- NiV6Cr intermetallic [#38]: ML-r²SCAN E_f 0.0 eV atom⁻¹
- CsLiMo3O10 [Pnma]: ML-r²SCAN E_f -2.2 eV atom⁻¹
- Ca1 Cd1 Ge2 O6 [#15]: ML-r²SCAN E_f -2.1 eV atom⁻¹
- ScMn2Al9 intermetallic [#123]: ML-r²SCAN E_f -0.3 eV atom⁻¹
- NiSe (nickel selenide) [#14]: ML-r²SCAN E_f -0.3 eV atom⁻¹
- Mg5Pt2 intermetallic [#72]: ML-r²SCAN E_f -0.6 eV atom⁻¹
- In4SnBi intermetallic [#59]: ML-r²SCAN E_f 0.1 eV atom⁻¹
- LaMg4Fe [Pmma]: ML-r²SCAN E_f 0.1 eV atom⁻¹
- rhodium ruthenium arsenide (Rh5RuAs3) [#193]: ML-r²SCAN E_f -0.3 eV atom⁻¹
- Mg5NiPt4 intermetallic [#123]: ML-r²SCAN E_f -0.7 eV atom⁻¹
- Hf2Cu2Si3 [Cmcm]: ML-r²SCAN E_f -0.5 eV atom⁻¹
- ordered K0.5Na0.5Mg3S2 [#194]: ML-r2SCAN+rVV10 E_f -1.1 eV atom⁻¹
- lutetium tin oxide (Lu2SnO4) [#87]: ML-r2SCAN+rVV10 E_f -3.1 eV atom⁻¹
- Fr6 H2 I7 S6 V1 [#167]: ML-HSE06+D3 E_f -1.0 eV atom⁻¹
- lanthanum cobalt lithium nitride (La2CoLiN) [#10]: ML-r²SCAN E_f -0.6 eV atom⁻¹
- HfTiRh [P4/mmm]: ML-r²SCAN E_f -0.6 eV atom⁻¹
- Mg5CuRh6 intermetallic [#71]: ML-r²SCAN E_f -0.4 eV atom⁻¹
- C10H10BiF5N2 [#2]: ML-r2SCAN+rVV10 E_f -0.6 eV atom⁻¹
- lutetium nickel telluride (Lu8Ni3Te5) [#51]: ML-r2SCAN+rVV10 E_f -1.0 eV atom⁻¹
- YHfCu6 [Pmm2]: ML-r²SCAN E_f -0.1 eV atom⁻¹
- CdAlGaTe4 [I-4]: ML-r²SCAN E_f -0.5 eV atom⁻¹
- Ni12 Sb3 Si3 Zr14 [#229]: ML-r²SCAN E_f -0.6 eV atom⁻¹
- Ag16 Se32 Si7 Zn8 Zr1 [#82]: ML-r²SCAN E_f -0.5 eV atom⁻¹
- Ir1 Li1 Mg1 Ru1 Si2 [#17]: ML-r²SCAN E_f -0.6 eV atom⁻¹